Neural-network predictions for known or invented materials (not calculations)

[ML-r2SCAN with HSE06's shift] a-Sb44Te37Si19 (remark: a learned potential made the glass; this method failed a lab check): predicted Tauc optical gap = 0.5 eV
[ML-r2SCAN with HSE06's shift] a-Se74Ga22Ge4 (remark: a learned potential made the glass; this method failed a lab check): predicted Tauc optical gap = 1.4 eV
[ML-r2SCAN with HSE06's shift] a-Ta2O5-Ga2O3-SiO2 (molar ratio 58:20.5:21.4) (remark: a learned potential made the glass; this method failed a lab check): predicted Tauc optical gap = 4.8 eV
[ML-r2SCAN with HSE06's shift] a-Ta48Te34S18 (remark: a learned potential made the glass; this method failed a lab check): predicted Tauc optical gap = 1.9 eV
[ML-r2SCAN with HSE06's shift] amorphous Mg72Al18Nb10 oxide (remark: a learned potential made the glass; this method failed a lab check): predicted Tauc optical gap = 4.6 eV
[ML-r2SCAN with HSE06's shift] a-SiO2-TiO2 (molar ratio 67:33) (remark: a learned potential made the glass; this method failed a lab check): predicted Tauc optical gap = 4.8 eV
[ML-r2SCAN with HSE06's shift] amorphous Si68P17Al8Ti7 oxynitride with 60% N (remark: a learned potential made the glass; this method failed a lab check): predicted Tauc optical gap = 3.5 eV
[ML-r2SCAN with HSE06's shift] amorphous Co90Ti10 oxide (remark: a learned potential made the glass; this method failed a lab check): predicted Tauc optical gap = 3.7 eV